Surrogate-model predictions

ML-DFT-HSE06 predicts that Te on O's site next to a vacancy of O in cubic Sc2O3 (Ia-3) (remark: shallow levels aren't counted) has a transition level below conduction band (+6/+4) of 5.39 eV.
estimated DFT-HSE06 gives a nearest-neighbor Cl_{Si}–Mnᵢ pair in silicon (remark: shallow levels aren't counted) a transition level above valence band (+2/+1) of 0.38 eV.
ML-DFT-HSE06 gives a nearest-neighbor Mg_{Si}–P_{O} pair in alpha-quartz silica (#154) (remark: shallow levels aren't counted) a transition level above valence band (+3/+1) of 1.87 eV.
surrogate DFT-HSE06 predicts that a nearest-neighbor Crᵢ–Cuᵢ pair in germanium (remark: shallow levels aren't counted) has a transition level above valence band (+2/+1) of 0.31 eV.
ML-predicted DFT-HSE06 predicts that a nearest-neighbor Be_{Al}–Cuᵢ pair in theta-aluminum oxide (#12) has a binding energy (positive if they attract) (Fermi level at mid-gap) of 1.17 eV.
estimated DFT-HSE06 predicts that Ti on Mo's site next to Zn on Mo's site in 2H-MoS2 (P63/mmc) has a binding energy (positive if they attract) (between neutral defects) of 0.49 eV.
estimated DFT-HSE06 gives a nearest-neighbor Y_{Hf}–Fᵢ pair in HZO (#7) (alloy in an ordered configuration) (remark: shallow levels aren't counted) a transition level below conduction band (+1/0) of 4.89 eV.
ML-DFT-HSE06 predicts that a nearest-neighbor Naᵢ–Oᵢ pair in 4H-silicon carbide has a binding energy (positive if they attract) (Fermi level at the valence band's top) of 0.36 eV.
ML-DFT-r2SCAN predicts that interstitial Cr diffusion in copper(I) oxide (#224) (cuprite, +3 charge state) has a migration barrier of 0.89 eV.
ML-DFT-HSE06 predicts that a nearest-neighbor Mn_{Al}–Feᵢ pair in aluminum nitride has a binding energy (positive if they attract) (Mn_Al(-1) + Fe_i(+1) → Mn_Al–Fe_i(0)) of 1.28 eV.
ML-predicted DFT-HSE06 predicts that a nearest-neighbor S_{O}–Coᵢ pair in monoclinic zirconium dioxide has a binding energy (positive if they attract) (Fermi level at the host's own trapped hole's level) of -2.87 eV.
ML-DFT-HSE06 predicts that a nearest-neighbor Mg_{Ga}–Oᵢ pair in gallium arsenide has a binding energy (positive if they attract) (Mg_Ga(-1) + O_i(0) → Mg_Ga–O_i(-1)) of 0.3 eV.